| formula | symmetry | theory | remark | result |
|---|---|---|---|---|
| β-Al1.25Ga0.75O3/β-Ga2O3 on β-AlGaO3(001) | - | an ML model of a dielectric-dependent hybrid+SOC | this method failed a lab check | electron barrier from the first layer into the second -1.2 eV |
| Ca2CuO2Cl | R-3m | ML-PBEsol+U | - | static permittivity 8 |
| monoclinic MgZr₃Zn₃PtO₁₂ | Cc, monoclinic | ML-r²SCAN | - | energy of formation -2.5 eV/atom |
| VPd₃ in contact with InGaAs₂ (001) | - | ML-r2SCAN with HSE06 band edges | this method failed a lab check | electron barrier 0.0 eV |
| CsFCl4 | C2/c | ML-r2SCAN and r2SCAN+rVV10 | - | static permittivity 7 |
| monolayer BiOI contacted by NbC (100) | - | ML-r2SCAN+rVV10 with HSE06 band edges | this method failed a lab check | electron barrier -0.6 eV |
| Tl in Ru at 800 K | - | ML-r²SCAN | - | free energy of segregation to grain boundaries -0.9 eV |
| cubic YNOF₆ | Pa-3, cubic | ML-HSE | - | estimated band gap 5.5 eV |